Approximate values from a learned model for possibly hypothetical materials (not simulated directly):

We ran an ML model of a dielectric-dependent hybrid + spin-orbit coupling on a β-Ga1.75In0.25O3/β-Ga1.5In0.5O3 heterostructure on β-Al1.25In0.5Ga0.25O3(001) (remark: this method failed a lab check) and found that its VBO (β-In0.25Ga1.75O3 relative to β-In0.5Ga1.5O3) is -0.11 eV. When the W host with Fe solute at T = 450 K is calculated with ML-DFT (r2SCAN), the segregation free energy at grain boundaries (ΔF_seg) is -0.95 eV. When a ScCo2 contact to Si(110), with Te segregated at the interface is calculated with ML-DFT (r2SCAN), the energy per unit interface area is 0.21 J m⁻². When a (10-11) slab of As1 In4 Te3 (space group P63/mmc) is calculated with ML-DFT (r2SCAN), the surface formation energy is 0.37 J m⁻².